Estimates, from a fitted model

ML-estimated elastic stiffness constant C12 [GPa]:
Pt5 Si2: 204
TiLi (Pm-3m): 34.0
C1 S1: 3.36
Pr0.75La0.25B5.87: 32.6
Co5 Y2: 89
Zn0.95S0.05: 49.7
Nb0.8Mo0.2: 140
Al1 Mn1 Pt2: 153
PbMg0.32Nb0.68O3: 74
Nb2.87Pt1.13: 139
Ba3 F7 H1 Sr1: 38.2
Ag1 Br6 Cs2 Tb1: 14.8
Ga2 Sc1 Zr1: 73
Ba1 Co2 O4: 79
Ba3 F14 Mg4: 37.6
In0.92Pd0.08: 34.4
Eu1 Mg1: 19.2
Ir1 Zn2: 121
AlBiSO6 (P312): 91
PbMg0.91Nb0.09O3: 105
tetragonal F7 K3 Ti1 (P4/mbm, no. 127): 19.3
germanium carbide: 114
Co1 Nb1: 151
K1 Li1 S4 Se1: 12.9
Ca0.06Fe0.94O: 118
F2: 3.57
Al3 As3 Ga4 P4: 49.6
Ga2 Rb2 Sc2 Se7: 15.7
B0.94Ga0.06As: 72
cubic Al1 Pb1 (Fm-3m, no. 225): 38.8
Br1 Gd1 S1: 25.5
K3YSbP: 15.2